Estimates for ideal, clean interfaces

film of F4̄3m GaAs (111)B on P6₃mc PbI₂ (0001) [4H polytype] by ML-estimated r2SCAN+rVV10 -> work of separation W_sep 0.2 J m⁻²
film of P6₃/mmc Zr (101̄1) on Fm3̄m TiC (100) by ML-estimated r2SCAN+rVV10 -> work of separation W_sep 3.74 J m⁻²
film of Pm3̄m TbZn (110) on Pm3̄m ScF₃ (110) by ML-estimated r2SCAN+rVV10 (remark: this method failed a lab check: work of separation) -> work of separation W_sep 0.9 J m⁻²
Pm-3m ScPd3(100) on R-3m Ba3P2O8(0001) by ML-estimated r2SCAN+rVV10 (remark: this method failed a lab check: work of separation) -> work of separation W_sep 0.58 J m⁻²
film of Im3̄m W (110) on C2/c ZnSiO₃ (110) by ML-estimated r2SCAN+rVV10 (remark: this method failed a lab check: work of separation) -> work of separation W_sep 1.98 J m⁻²
film of Pm3̄m YAg (110) on P2₁2₁2 Pd₇Se₄ (010) by ML-estimated r2SCAN+rVV10 -> work of separation W_sep 3.58 J m⁻²
film of Pa3̄ RuSe₂ (100) on P3̄m1 Ba₃MgNb₂O₉ (101̄2) by ML-estimated r2SCAN+rVV10 -> work of separation W_sep 0.8 J m⁻²
P42/mnm MoO2(101) on P-3m1 SrMg2Sb2(10-11) by ML-estimated r2SCAN+rVV10 (remark: this method failed a lab check: work of separation) -> work of separation W_sep 1.34 J m⁻²